Machine-learning estimates for materials that may not exist

Q: What does ML-r2SCAN+rVV10 with HSE06 band edges give for monolayer Bi2Se3 on TiSe2 (remark: this method failed a lab check)?
A: The Schottky barrier to the conduction band is 0.00 eV.